Crystal  Symmetry  Method  Remark  Result
NGaC  Amm2, No. 38  ML-DFT-r2SCAN  -  cohesion energy calculated with SO coupling 5.17 eV atom⁻¹
CrAsSe2  P4/mmm  ML-r2SCAN+rVV10  -  magnetization M 0.001 μ_B/atom
PdGe₂S₄  Pnma, No. 62  ML-DFT-r2SCAN  -  bulk modulus B 24 GPa
Cs2TiP2  Ibam  ML-r2SCAN+rVV10 shifted to the HSE06 gap  -  optical birefringence at 589 nm 0.92
CaZn₄CuPdPt₈  P1, No. 1  ML-DFT-r2SCAN  -  ρ × λ (worst axis) 21.7 ×10⁻¹⁶ Ω m²
CoIr₄  I4/m, No. 87  ML-DFT-r2SCAN  -  density of states at the Fermi energy including spin-orbit interaction 0.87 per eV per atom
C₃₀H₂₂Cl₈Cd₂N₄O₁₂  P-1, No. 2  ML-r2SCAN+rVV10  -  elastic stiffness constant C66 7.8 GPa
Ti₂BeB₃  P-6m2, No. 187  ML-DFT-r2SCAN  -  magnetization M 0.000 μ_B/atom
BiSbBr₈  Pnma, No. 62  ML-rev-vdW-DF2  -  magnetization M 0.000 μ_B/atom
B₇AsP₆  R3, No. 146  ML-DFT-r2SCAN  -  real part of the refractive index 3.02
YIrO₃  Imma, No. 74  ML-DFT-r2SCAN  -  energy change from FM to the most stable non-FM ordering -5 meV per magnetic atom
Ba₅TlGaSe₈  P2₁2₁2₁, No. 19  ML-r2SCAN+SOC  -  spin splitting of the valence band 1.72 meV
MgPd₈Mn₂  C2/m, No. 12  ML-DFT-r2SCAN  -  L* (CIELAB colour) 81.7
Y₇ThMg₈Ga₁₆  P-4m2, No. 115  ML-DFT-r2SCAN  -  Im ε_inter at ħω = 2 eV 26.0
Pr2Mn3Sb4Te12  P-1  ML-r2SCAN shifted to the HSE06 gap  -  static electronic birefringence 0.35
InBe₂GaSe₄  I-42m, No. 121  ML-DFT-r2SCAN  -  highest electromechanical coupling k² in the thickness-shear mode 1.0 %
K₂NaIrCl₆  I4/m, No. 87  ML-r2SCAN+rVV10 shifted to the HSE06 gap  -  static electronic birefringence 0.0077
AsMo₂Se₂Te₄  R3m, No. 160  ML-r2SCAN+rVV10  -  elastic stiffness constant C12 28 GPa
C₄H₈ZnO₆  P2₁/c, No. 14  ML-r2SCAN+SOC  -  spin splitting of the valence band 0.00 meV
SrIr₆Si₄  P-6m2, No. 187  ML-DFT-r2SCAN  -  DOS at the Fermi level 0.276 per eV per atom
Ba₅Y₈Mn₄O₂₁  I4/m, No. 87  ML-DFT-HSE06  -  birefringence Δn 0.024
Sb(01-15) [R-3m] on FeSi₂(201) [Cmce]  -  ML-r2SCAN+rVV10 with HSE06 band edges  this method failed a lab check  φBp 0.56 eV
HfZnGe₂  Cmcm, No. 63  ML-DFT-r2SCAN  -  Im ε_inter at ħω = 1 eV 35.8
CrPb₂Se₄  Pbam, No. 55  ML-DFT-r2SCAN  -  transport spin polarization 7 %